Machine-learning estimates for possibly hypothetical materials (not calculations):

zirconium aluminum sodium hafnium oxide glass (Al/(Zr+Al+Na+Hf) = 0.26, Na/(Zr+Al+Na+Hf) = 0.09, Hf/(Zr+Al+Na+Hf) = 0.04) by ML-r²SCAN+rVV10 (remark: a learned potential made the glass) → Young modulus 132 GPa
As-Sb glass (24 at.% Sb, balance As) by ML-r²SCAN+rVV10 (remark: a learned potential made the glass) → Young modulus 30.8 GPa
amorphous Zn56Si26W18 oxide by ML-r²SCAN+rVV10 (remark: a learned potential made the glass) → Young modulus 65 GPa
amorphous Si63Y21B10Al6 oxynitride with 25% N by ML-r²SCAN+rVV10 (remark: a learned potential made the glass) → Young modulus 104 GPa
amorphous Co44Zn38Sn18 oxide by ML-r²SCAN+rVV10 (remark: a learned potential made the glass) → Young modulus 105 GPa
glassy Ta-Zr-La (36 at.% Zr and 17 at.% La, balance Ta) by ML-r2SCAN (remark: a learned potential made the glass; the modulus is about 15% above a fully relaxed glass's) → Young modulus 63 GPa
amorphous As17Sb17Ge23Te43 by ML-r²SCAN+rVV10 (remark: a learned potential made the glass) → Young modulus 25.6 GPa
amorphous Sr74Al26 oxynitride with 14% N by ML-r²SCAN+rVV10 (remark: a learned potential made the glass) → Young modulus 67 GPa